## amorphous 73.9Ta2O5–26.1SrO (mol%)
ML-r2SCAN+rVV10 results
remark: a learned potential made the glass
density: 7.25 g/cm³

## LaNiSi2 in Fm-3m
ML-r2SCAN results
estimated band gap: 0.00 eV

## Y2CoZr2N5 in R-3m
ML-r2SCAN results
formation energy: -1.55 eV per atom

## Hf6Sc4Ti6N12O3(111) surface in P-4
an ML model of the study of adsorption in HSE06 (starting from r2SCAN's structures) results
adsorption energy of O by HSE06: -2.21 eV